| Formula | Space group | Method | Debye temperature [K] |
|---|---|---|---|
| Sr4Pd3Rh3Au2 | Pbam, no. 55 | ML-r²SCAN | 235 |